Surrogate-model predictions

ML-estimated HSE06 run on HfO2 [Pca21], Cd on Hf's site next to Ta on Hf's site (remark: shallow levels aren't counted) finished: transition level below conduction band (-2/-3) = 0.58 eV
surrogate HSE06 run on monoclinic ZrO2 [P2_1/c, #14], pair made of Cu replacing Zr and F in an interstitial position (remark: shallow levels aren't counted) finished: transition level below conduction band (-3/-4) = 1.89 eV
ML-estimated HSE06 run on Si, pair made of Co in an interstitial position and Li in an interstitial position (remark: shallow levels aren't counted) finished: transition level below conduction band (+2/+1) = 0.46 eV
estimated HSE06 run on AlN, pair made of Sc replacing Al and O in an interstitial position (remark: shallow levels aren't counted) finished: transition level below conduction band (+1/0) = 5.21 eV
ML-predicted HSE06 run on α-quartz SiO2, pair made of vanadium in an interstitial position and vanadium in an interstitial position (remark: shallow levels aren't counted) finished: transition level below conduction band (+4/+2) = 5.43 eV
ML-predicted HSE06 run on cubic diamond (C), pair made of Co in an interstitial position and vanadium in an interstitial position (remark: shallow levels aren't counted) finished: transition level below conduction band (+2/+1) = 3.41 eV